crystal	theory	remark	density [g/cm³]
Lu0.95P0.05Ox glass	ML-r²SCAN+rVV10	a learned potential made the glass	9.00